These calculated values have been blurred a little, so none is exact

crystal & space group & system & method & remark & result \\
\hline
Ge & - & defect pair of a S substitutional and a C substitutional (S$_{\mathrm{Ge}}$–C$_{\mathrm{Ge}}$) & approximate HSE06 hybrid DFT & - & E$_{b}$ for (C$_{\mathrm{Ge}}$–S$_{\mathrm{Ge}}$)$^{×}$ formed from C$_{\mathrm{Ge}}^{×}$ + S$_{\mathrm{Ge}}^{×}$ (energy cost of separating the pair) 0.68 eV \\
tetragonal rutile SnO$_{2}$ & - & defect pair of Zn substituting for Sn and F substituting for O (Zn$_{\mathrm{Sn}}$–F$_{\mathrm{O}}$) & approximate HSE06 hybrid DFT & - & E$_{b}$ for (F$_{\mathrm{O}}$–Zn$_{\mathrm{Sn}}$)$^{×}$ formed from F$_{\mathrm{O}}^{•}$ + Zn$_{\mathrm{Sn}}$′ (energy cost of separating the pair) 1.03 eV \\
m-HfO$_{2}$ & - & defect pair of a vacancy on the Hf sublattice and W substituting for Hf (V$_{\mathrm{Hf}}$–W$_{\mathrm{Hf}}$) & approximate HSE06 hybrid DFT & the host may rearrange around W_Hf–v_Hf(+1); W_Hf–v_Hf can rearrange into a lower defect & ε(+1/−2) − E$_{v}$ 0.67 eV \\
alpha-Al$_{2}$O$_{3}$ & R$\bar{3}$c & defect pair of Zn substituting for Al and La substituting for Al (Zn$_{\mathrm{Al}}$–La$_{\mathrm{Al}}$) & approximate HSE06 hybrid DFT & - & ε(+1/0) − E$_{v}$ 1.16 eV \\
zinc selenide (ZnSe) & - & defect pair of a H interstitial and In substituting for Zn (H$_{\mathrm{i}}$–In$_{\mathrm{Zn}}$) & approximate HSE06 hybrid DFT & - & E$_{b}$ for (In$_{\mathrm{Zn}}$–H$_{\mathrm{i}}$)$^{×}$ formed from In$_{\mathrm{Zn}}^{•}$ + H$_{\mathrm{i}}$′ (energy cost of separating the pair) 0.85 eV \\
HfZrO4 & Pc & Al on Zr's site next to Y on Zr's site, an ordered alloy & approximate HSE06 hybrid DFT & the host may rearrange around Al_Zr–Y_Zr(+1) & ε(+1/0) − E$_{v}$ 0.15 eV \\
cubic CaF$_{2}$ & - & defect pair of a vacancy on the F sublattice and O substituting for F (V$_{\mathrm{F}}$–O$_{\mathrm{F}}$) & approximate HSE06 hybrid DFT & - & E$_{b}$ for E$_{F}$ = E$_{v}$ + E$_{g}$/2 (energy cost of separating the pair) 0.69 eV \\
MgO & Fm-3m & F on O's site next to a vacancy of O & approximate HSE06 hybrid DFT & - & E$_{b}$ for neutral pair from neutral constituents (energy cost of separating the pair) -0.24 eV \\